orthorhombic Sr2NiCuGa4 (Amm2, orthorhombic) by ML-r2SCAN -> interband ε2 (5 eV) 5.6
orthorhombic Ca4Sn4Pt2Rh3 (Cmcm, orthorhombic) by ML-r2SCAN -> interband ε2 (5 eV) 6.2